Source of all values: a machine-learned model estimating the named method's output, not calculations or measurements. Some random noise has been added.

Checked the ML-r²SCAN minimum segregation energy (interface minus semiconductor interior, at the most favourable site) for substitutional carbon at the buried interface of Hf4CuSi4-covered Si(100) (remark: an idealized interface) and got about -1.1 eV.
ML-r²SCAN segregation energy (final minus initial energy as the dopant leaves the semiconductor interior for the best interface site) for a single copper interstitial at the interface between Lu5Si3 (relaxed from COD 7222809) and Si(100) (remark: an idealized interface): about -1.65 eV.
For an extra boron atom between lattice sites at the SiGe(100) face beneath a layer of VP4 (remark: an idealized interface), the ML-r²SCAN segregation energy per atom (most stable interface position minus a position inside the semiconductor) is -3.8 eV.
Going by ML-r²SCAN, the dopant segregation energy (best interface site relative to the semiconductor interior, negative if the interface is preferred) for one nitrogen atom in place of a host Si atom at the interface of amorphous Sc0.6La0.4O1.5 on Si(100) (remark: an idealized interface; a learned potential made the glass) should be about -1.78 eV.
Note that the ML-r²SCAN segregation energy (minimum dopant energy over interface sites minus its energy within the semiconductor) for interstitial boron where Pt3In meets Si(110) (remark: an idealized interface) is -2.7 eV.
For reference, the ML-r²SCAN dopant segregation energy (best interface site relative to the semiconductor interior, negative if the interface is preferred) for HfIr3 on Si(111) with tungsten at an interstitial site at the interface (remark: an idealized interface) is -1.9 eV.
